formula & theory & remark & ε(0) \\
\hline
a-La$_{0.64}$Nb$_{0.36}$O$_{1.86}$ & ML-DFT (r2SCAN) & a learned potential made the glass & 23.6 \\
amorphous tin niobium oxynitride (Sn$_{0.86}$Nb$_{0.14}$O$_{1.38}$N$_{0.46}$) & ML-DFT (r2SCAN) & a learned potential made the glass & 21.7 \\
amorphous Al42Hf36Ba22 oxide & ML-DFT (r2SCAN) & a learned potential made the glass & 12.8 \\
a-B$_{0.58}$Ca$_{0.42}$O$_{1.29}$ & ML-DFT (r2SCAN) & a learned potential made the glass & 8.4 \\
amorphous Si67Y33 oxynitride with 33% N & ML-DFT (r2SCAN) & a learned potential made the glass & 10.5 \\
a-Ta$_{0.59}$Zn$_{0.23}$Ga$_{0.18}$O$_{1.98}$ & ML-DFT (r2SCAN) & a learned potential made the glass & 16.1 \\
amorphous silicon aluminum oxynitride (Si$_{0.98}$Al$_{0.02}$O$_{0.595}$N$_{0.93}$) & ML-DFT (r2SCAN) & a learned potential made the glass & 6.85 \\
a-Si$_{0.4}$Ge$_{0.37}$Ga$_{0.23}$O$_{1.89}$ & ML-DFT (r2SCAN) & a learned potential made the glass & 5.63 \\
amorphous silicon-carbon (74 at.% Si and 26 at.% C, density 2.380 g/cm³) & ML-DFT (r2SCAN) & a learned potential made the glass & 17.2 \\
a-Zr$_{0.49}$Ta$_{0.26}$Hf$_{0.25}$O$_{2.13}$ & ML-DFT (r2SCAN) & a learned potential made the glass & 21.4 \\
amorphous aluminum zirconium oxynitride (Al$_{0.72}$Zr$_{0.28}$O$_{1.113}$N$_{0.351}$) & ML-DFT (r2SCAN) & a learned potential made the glass & 13.7 \\
amorphous titanium lead oxynitride (Ti$_{0.89}$Pb$_{0.11}$O$_{0.906}$N$_{0.656}$) & ML-DFT (r2SCAN) & a learned potential made the glass & 36.3 \\
a-Ge$_{0.7}$Ta$_{0.21}$Mg$_{0.05}$Te$_{0.04}$O$_{2.05}$ & ML-DFT (r2SCAN) & a learned potential made the glass & 8.8 \\
a-Ga$_{0.58}$Te$_{0.17}$Sb$_{0.13}$Se$_{0.12}$ & ML-DFT (r2SCAN) & a learned potential made the glass & 20.4 \\
amorphous Ge60Se30Te10 & ML-DFT (r2SCAN) & a learned potential made the glass & 23.8 \\
amorphous P32Si16W33Se19 & ML-DFT (r2SCAN) & a learned potential made the glass & 16.7 \\
a-Te$_{0.86}$Nb$_{0.14}$ & ML-DFT (r2SCAN) & a learned potential made the glass & 32.8 \\
amorphous Zr65Al25Ge10 oxide & ML-DFT (r2SCAN) & a learned potential made the glass & 18.2 \\
a-S$_{0.81}$Si$_{0.12}$Se$_{0.07}$ & ML-DFT (r2SCAN) & a learned potential made the glass & 4.71 \\
amorphous germanium magnesium boron oxynitride (Ge$_{0.61}$Mg$_{0.22}$B$_{0.17}$O$_{0.812}$N$_{0.588}$) & ML-DFT (r2SCAN) & a learned potential made the glass & 9.4 \\
a-Ta$_{0.59}$Ge$_{0.41}$O$_{2.29}$ & ML-DFT (r2SCAN) & a learned potential made the glass & 12.4 \\
amorphous aluminum boron strontium oxynitride (Al$_{0.77}$B$_{0.15}$Sr$_{0.08}$O$_{0.462}$N$_{0.665}$) & ML-DFT (r2SCAN) & a learned potential made the glass & 9.5 \\
amorphous aluminum zirconium phosphorus oxynitride (Al$_{0.56}$Zr$_{0.22}$P$_{0.22}$O$_{1.093}$N$_{0.491}$) & ML-DFT (r2SCAN) & a learned potential made the glass & 11.6 \\
amorphous Zr65Hf14Te12W9 oxide & ML-DFT (r2SCAN) & a learned potential made the glass & 20.5 \\
a-Se$_{0.62}$Ge$_{0.26}$Si$_{0.12}$ & ML-DFT (r2SCAN) & a learned potential made the glass & 9.8 \\
a-B$_{0.4}$Si$_{0.33}$Ta$_{0.27}$O$_{1.94}$ & ML-DFT (r2SCAN) & a learned potential made the glass & 6.48 \\
amorphous Ta45Sn20Hf19Ga16 oxide & ML-DFT (r2SCAN) & a learned potential made the glass & 16.0 \\
amorphous B53Si27Ti16Al4 oxide & ML-DFT (r2SCAN) & a learned potential made the glass & 4.96 \\
a-Al$_{0.59}$Bi$_{0.18}$Ta$_{0.15}$Zr$_{0.08}$O$_{1.69}$ & ML-DFT (r2SCAN) & a learned potential made the glass & 14.5 \\
a-S$_{0.47}$Te$_{0.27}$Sb$_{0.2}$Ge$_{0.06}$ & ML-DFT (r2SCAN) & a learned potential made the glass & 21.2 \\
amorphous Ge$_{30}$Sb$_{25}$As$_{23}$Se$_{22}$ & ML-DFT (r2SCAN) & a learned potential made the glass & 25.2 \\
a-Ta$_{0.58}$Hf$_{0.26}$Sr$_{0.1}$Lu$_{0.06}$O$_{2.16}$ & ML-DFT (r2SCAN) & a learned potential made the glass & 17.4 \\